Estimates, from a fitted model

YCr2Ge2 displays an ML-estimated characteristic Debye temperature of 310 K.
Co2Sn4O displays an ML-estimated characteristic Debye temperature of 290 K.
P4/nmm Mn2N0.9Bi0.1 displays an ML-estimated characteristic Debye temperature of 620 K.
Lu2InNi2 displays an ML-estimated characteristic Debye temperature of 250 K.
molybdenum monoarsenide displays an ML-estimated characteristic Debye temperature of 470 K.
CeNiN displays an ML-estimated characteristic Debye temperature of 350 K.
AsCeI displays an ML-estimated characteristic Debye temperature of 200 K.
TiPCo2 displays an ML-estimated characteristic Debye temperature of 240 K.
As7Zr3 displays an ML-estimated characteristic Debye temperature of 360 K.
Bi2ZnPt displays an ML-estimated characteristic Debye temperature of 140 K.
ZnFe4P12 displays an ML-estimated characteristic Debye temperature of 580 K.
Tm2Mg4Ni3Ge5 displays an ML-estimated characteristic Debye temperature of 370 K.